Output of a DFT surrogate for materials that may not exist (not calculations)

| Formula | Symmetry | Theory | G [GPa] |
|---|---|---|---|
| CsY5S8 | C2/m | ML-r²SCAN+rVV10 | 23 |
| Ca12O19V4 | P4/m | ML-DFT (r2SCAN) | 75 |
| Al2LiY | Fm-3m | ML-DFT (r2SCAN) | 45 |
| AuPt8 | I4/mmm | ML-DFT (r2SCAN) | 58 |